Values estimated by a neural network for materials that may not exist:

Formula	Symmetry	Case	Method	Remark	Result
Y5N3Te3	Cmcm	-	ML-r2SCAN	-	effective mass of electrons 0.78 m_e
YNb4N5	R-3m	(01-12) surface plane	ML-r2SCAN	-	WF 3.06 eV
GaAs/Al0.625Ga0.375As0.9375Sb0.0625 heterojunction, pseudomorphic on GaAs(001)	-	-	ML-HSE06+SOC	this method failed a lab check	VBO (GaAs − Al0.625Ga0.375As0.9375Sb0.0625) 0.21 eV
LiSr3IrS6	C2/c	Li–Sr exchange defect, charge: 0	ML-r2SCAN	-	antisite pair formation energy (nearby sites) 1.22 eV
AlHg8Te2Pd11	P-4m2	-	ML-r2SCAN	-	free-carrier plasma frequency 3.88 eV
CdS0.4375Se0.5625/In0.0625Ga0.9375Sb on In0.81Al0.19As(001)	-	-	ML-HSE06+SOC	this method failed a lab check	CBO (In0.0625Ga0.9375Sb − CdS0.4375Se0.5625) 0.68 eV
Au(001) on a W-ended W2B(001) substrate	-	-	ML-r2SCAN+rVV10	this method failed a lab check	work of separation 4.06 J/m²
W9Si	Cmmm	(151) surface plane	ML-r2SCAN	-	WF 4.77 eV
Al8Sb3P23	C2/c	-	ML-r2SCAN	-	high-frequency dielectric constant ε∞ (r2SCAN) 10.7
Cs4HBrF2	P2/m	-	ML-HSE06	-	estimated E_gap 4.37 eV
film of PdAs2 on InGaAs2(001)	-	-	ML-r2SCAN with HSE06 band edges	this method failed a lab check	n-type SBH 0.17 eV
Cu2MoS4	I-42m	molybdenum vacancy hopping, ion charge: 2, path: the easiest	ML-HSE06 on a learned potential's paths	-	diffusion barrier 1.71 eV
Ti3Si on amorphous SiO2	-	-	ML-r2SCAN	a learned potential made the glass; this method failed a lab check	Φm,eff 3.87 eV
Ti21N23	P4/mmm	-	ML-r2SCAN	-	bulk elastic modulus 279 GPa
Ba2SrCaCuNiF12	P-1	(010) surface plane, from the bulk band edges	ML-r2SCAN+U	-	ionization potential (IP) 6.55 eV
double perovskite Sr2FeReO6	I4/m	(100) surface plane	ML-r2SCAN	-	WF 3.80 eV
amorphous Si0.58Y0.37Ti0.05O1.459N0.237	-	-	ML-r2SCAN	a learned potential made the glass	estimated electronic gap counting tail states 2.98 eV
Ta2Se/monolayer HfSe2 contact	-	-	ML-r2SCAN+rVV10 with HSE06 band edges	this method failed a lab check	n-type SBH 0.18 eV
Sr2BiTeO6	P21/c	(010) surface	ML-r2SCAN	-	surface energy 0.49 J/m²
Sc2SeS	P6_3/mmc	-	ML-r2SCAN	without LO-TO splitting	highest-frequency Γ mode without LO–TO splitting 347 cm-1
Al alloyed with Te (T = 800 K)	-	-	ML-r2SCAN	-	Gibbs energy of GB segregation -1.07 eV
Sr2Y4TiSnO12	C222	-	ML-r2SCAN	-	hole effective mass 2.90 m_e
CaZr2O5	C2/c	-	ML-r2SCAN+U	-	estimated E_gap 4.43 eV
Li2CoSnS4	Pc	-	ML-r2SCAN and PBEsol+U	-	static εr 8.1